Estimated by a model fitted to DFT

| Formula | Space group | System | Functional | Remark | Transition level (+1/-1) above E_v [eV] |
|---|---|---|---|---|---|
| CuAu-I ordered InGaAs2 | P-4m2 | Lu on Ga's site next to interstitial F, an ordered alloy | estimated hybrid DFT (HSE06) | shallow levels aren't counted | 0.09 |